Surrogate-model predictions

## α-Al2O3, Sb at an Al site paired with Zr in place of one Al atom
ML-predicted HSE06 results
binding energy (positive if they attract) (between neutral defects): 1.06 eV

## 3C-SiC, nearest-neighbor pair of zinc replacing a carbon atom and lithium at a silicon site
ML-estimated HSE06 results
binding energy with the Fermi level at mid-gap: 2.69 eV

## diamond cubic silicon [#227], complex of a vanadium substitutional and Co at an interstitial site
ML-predicted HSE results
pairing energy for vanadium_Si[1-] + Co_i[1+] → (vanadium_Si-Co_i)[0] (positive means attraction): 0.97 eV

## m-HfO2, substitutional Sn on the Hf site immediately neighbouring an interstitial K atom
ML-estimated HSE06 results
energy released by the reaction Sn_Hf(0) + K_i(+1) → Sn_Hf–K_i(+1): 0.22 eV

## baddeleyite (ZrO2), Ga in place of one Zr atom next to In replacing a Zr atom
ML-estimated HSE06 results
association energy for Ga_Zr(+1) + In_Zr(0) → Ga_Zr–In_Zr(+1): 1.3 eV

## β-Ga2O3, nearest-neighbor pair of a C_i interstitial and W replacing a Ga atom
ML-estimated HSE06 results
remark: shallow levels aren't counted
E_C − ε(+3/+2): 2.18 eV

## alpha-quartz SiO2 [P3221], nearest-neighbour pair of Sc at a site normally held by Si and a single Hf atom replacing Si
ML-predicted HSE06 results
remark: shallow levels aren't counted
+1/0 level relative to the VBM: 0.63 eV

## wurtzite GaN, Sr on Ga's site next to interstitial Be
surrogate HSE06 results
neutral binding energy: 4.1 eV